These calculated values have been blurred a little, so none is exact

Formula & Symmetry & Case & Theory & Remark & Charge transition level (-2/-3) below the conduction band minimum [eV] \\
\hline
monoclinic HfO2 & P21/c & W_Hf-V_O complex & approximate HSE06 & some electrons of W_Hf–v_O(-3) may be the host's own & 0.95 \\